Surrogate-model predictions

[ML-estimated r2SCAN+rVV10] cobalt(0001) on top of palladium monosilicide (111) (MnP structure) (remark: this method has passed no lab check, and failed one on pairs that react): work of separation = 3.41 J/m²
[ML-estimated r2SCAN+rVV10] Pd3B(110) on top of indium oxyfluoride (011) (remark: this method failed a lab check: work of separation): work of separation = 1.37 J/m²
[ML-estimated r2SCAN+rVV10] Pnma TcP3(100) on Pm-3m K3OI(110): work of separation = 0.46 J/m²
[ML-estimated r2SCAN+rVV10] tungsten mononitride (10-10) on top of palladium tetrafluoride (100) (remark: this method failed a lab check: work of separation): work of separation = 1.86 J/m²
[ML-estimated r2SCAN+rVV10] zinc telluride (100) on top of cuprous ferrite (01-12): work of separation = 0.74 J/m²
[ML-estimated r2SCAN+rVV10] NbAu2(11-20) on top of ceria(111) (remark: this method failed a lab check: work of separation): work of separation = 2.03 J/m²
[ML-estimated r2SCAN+rVV10] Pd2B(101) on top of vanadium aluminum carbide (0001): work of separation = 4.74 J/m²
[ML-estimated r2SCAN+rVV10] Nb5Ge3(110) on top of titanium(0001): work of separation = 4.49 J/m²